ML-r2SCAN gives Fe1 La6 Pd2 [Fm-3m] a formation energy of -0.26 eV atom⁻¹.
ML-r2SCAN gives amorphous Ge$_{5}$Sb$_{10}$Se$_{85}$ (remark: a learned potential made the glass) an ε(0) of 11.3.
ML-r2SCAN, from the Fermi surface predicts that Co2 Er5 Te2 [Cmcm] has a directionally averaged Drude plasma energy of 1.70 eV.
ML-r2SCAN gives AlN(000-1) covered by Ru$_{2}$P a specific interfacial energy of 2.18 J/m².